## Ni(111) on AlF3(11−20) (rhombohedral trifluoride structure)
ML-r2SCAN+rVV10 with HSE06 band edges results
ΦBn: 1.97 eV

## Hf1 O9 Si3 Sr1 in P-6c2
ML-r2SCAN, quasi-harmonic to first order results
direction-averaged linear expansion coefficient αL(300 K) computed with the r2SCAN functional: 2.1 ppm/K